# Values estimated by a neural network for materials that may not exist

Compound & Space group & Functional & Energy at which direct absorption first reaches 10 per micrometre [eV] \\
\hline
MgBeH$_{4}$ & Cmcm, #63 & ML-r2SCAN shifted to the HSE06 gap & 6.26 \\
Mn$_{6}$Ti$_{2}$Zr$_{6}$O$_{25}$ & Pm$\bar{3}$m, #221 & ML-r2SCAN+rVV10 shifted to the HSE06 gap & 3.34 \\
Tl$_{2}$SrBa$_{4}$O$_{8}$ & I4/mmm, #139 & ML-r2SCAN shifted to the HSE06 gap & 3.46 \\
Sr$_{2}$GeSe$_{3}$ & Immm, #71 & ML-r2SCAN+rVV10 shifted to the HSE06 gap & 2.17 \\
RhNaRb$_{2}$Cl$_{6}$ & Amm2, #38 & ML-r2SCAN+rVV10 shifted to the HSE06 gap & 4.28 \\
InNa$_{5}$Br$_{6}$ & C2/m, #12 & ML-r2SCAN+rVV10 shifted to the HSE06 gap & 4.32 \\
Mo$_{2}$Ge$_{4}$O$_{23}$Mn$_{4}$ & P$\bar{1}$, #2 & ML-r2SCAN+U shifted to the HSE06 gap & 3.28 \\
B$_{10}$H$_{16}$Cl$_{4}$N$_{6}$Pd & P$\bar{1}$, #2 & ML-r2SCAN+rVV10 shifted to the HSE06 gap & 5.14 \\
In$_{2}$HfLa$_{2}$PO$_{10}$ & P$\bar{1}$, #2 & ML-r2SCAN+U shifted to the HSE06 gap & 4.07 \\
Ga$_{3}$Y$_{4}$P$_{3}$O$_{18}$ & P$\bar{1}$, #2 & ML-r2SCAN shifted to the HSE06 gap & 7.51 \\
BaV6O16 & Cm & ML-r2SCAN+U shifted to the HSE06 gap & 3.47 \\
mullite-type Al$_{4}$O$_{9}$B$_{2}$ & - & ML-r2SCAN shifted to the HSE06 gap & 8.59 \\